These calculated values have been blurred a little, so none is exact

## alpha-Al2O3 (R-3c), nearest-neighbour configuration of a single Ga atom replacing Al and one Cl atom in place of a host O atom
approximate HSE06 results
binding energy of the neutral pair: 1.48 eV